monoclinic Bi2Se3O10(110)/cubic C(111) junction
functional: ML-r²SCAN+rVV10 with HSE06 band edges
Ev(Bi2Se3O10) - Ev(C): -0.78 eV

interface between Mo3Si and AlGaN2(0001)
functional: ML-r²SCAN with HSE06 band edges
remark: this method failed a lab check
n-type Schottky barrier height: 1.60 eV

ordered Ba0.2Ca0.8Se [I4/mmm]
functional: ML-r²SCAN+rVV10
shear modulus: 31.6 GPa

NiGe(111) with a Cu(111) overlayer
functional: ML-r²SCAN+rVV10
remark: this method failed a lab check
ideal work of separation (W_sep): 2.73 J/m²

a-Sc54N46 (density 2.821 g/cm³)
functional: ML-r2SCAN
remark: a learned potential made the glass
ε(0): 17.0

C19H12NiN4O4 [Cc]
functional: ML-r²SCAN+rVV10
me*: 6.0 mₑ

a-SiO2/(Tb,Ti)Ox/a-HfO2 (Tb:Ti = 50:50 in the interlayer)
functional: ML-r2SCAN
remark: a learned potential made the glass; this method failed a lab check; the HfO2 is largely crystalline
Vth change: -0.205 V

interface between HfZn2 and InAlAs2(001)
functional: ML-r²SCAN with HSE06 band edges
remark: this method failed a lab check
n-type Schottky barrier height: 0.48 eV

a-SiO2–SrO–MgO (70 mol% SiO2, 26 mol% SrO, 4 mol% MgO)
functional: an ML model of a learned potential
ρ: 2.90 g/cm3

Y2LuAg3Te6 [P63mc], point defect Te_i
functional: ML-r²SCAN with HSE06 band edges
remark: further charges may be stable
(0/1-) CTL above the VBM: 1.01 eV

Gd3Mn2C6 [P63/m]
functional: ML-r2SCAN
Drude plasma frequency calculated with r2SCAN: 1.97 eV

Y3O2Zr2 [Cmmm]
functional: ML-r2SCAN
estimated energy gap: 0.00 eV

MgTa2O6 [R3]
functional: ML-r2SCAN
effective mass (holes): 3.01 mₑ

interface between NbPt2 and ZnTe(001)
functional: ML-r2SCAN
areal energy density of the interface: 1.25 J/m²

a-SiO2/(Sm,Nb)Ox/a-HfO2 (Sm:Nb = 75:25 in the interlayer)
functional: ML-r2SCAN
remark: a learned potential made the glass; this method failed a lab check; the HfO2 is largely crystalline
Vth change: -0.357 V

Si3CuS5 [C2/m]
functional: ML-r2SCAN
effective mass (holes): 1.89 mₑ